Estimates, from a fitted model

Thanks — so MnCu$_{2}$Si has an ML-estimated elastic constant C44 of 101 gigapascals, right?
The ML-estimated C_44 of TiCoPd, for what it's worth, is 52 GPa.